Estimated by a model fitted to DFT

Crystal	Functional	Remark	W_sep [J/m^2]
P21/m TiS3(001) on P-1 HfZrO4(001) [baddeleyite (001)]	surrogate r²SCAN+rVV10	-	0.34
Im-3m Na(111) on Pm-3m LaPb3(111)	surrogate r²SCAN+rVV10	-	0.76
Fm-3m Cu(111) on I41/a CaZnF4(101)	surrogate r²SCAN+rVV10	this method failed a lab check: work of separation	0.77
Ca(001) bonded to rock salt-type BaO(001)	surrogate r²SCAN+rVV10	this method failed a lab check: a work of adhesion's change between two substrates	0.87